Estimates for ideal, clean interfaces

Calculations on CuAu(101) on BaO(001) (rock salt structure) with ML-estimated r²SCAN+rVV10 (remark: this method failed a lab check: a work of adhesion's change between two substrates) yield a work of separation of 0.85 J/m².
With ML-estimated r²SCAN+rVV10, we obtain for CuAl (10-1) [C2/m] covered by Ti3AlC2 (0001) [P63/mmc] a work of separation of 3.65 J/m².
With ML-estimated r²SCAN+rVV10, we obtain for BaF2 (111) [Fm-3m] covered by Pd4S (001) [P-421c] (remark: this method failed a lab check: work of separation) a work of separation of 0.69 J/m².
Calculations on PrMg (110) [Pm-3m] covered by TaS2 (0001) [P63/mmc] with ML-estimated r²SCAN+rVV10 yield a work of separation of 2.36 J/m².